Estimated by a model fitted to DFT

According to estimated r2SCAN+rVV10, Fd-3m HfMo2(100) on top of Pm-3m ScPd3(100) has an ideal work of separation of 4.33 J/m2.
According to estimated r2SCAN+rVV10, P6/mmm MgB2(10-11) on Pm-3m AuZn(100) has an ideal work of separation of 2.44 J/m2.
According to estimated r2SCAN+rVV10, P6/mmm TaB2(10-11) on top of P42/mnm CoGa3(111) has an ideal work of separation of 2.24 J/m2.
According to estimated r2SCAN+rVV10, Pm-3m PrMg(100) on F-43m AlAs(110) (remark: this method failed a lab check: work of separation) has an ideal work of separation of 1.87 J/m2.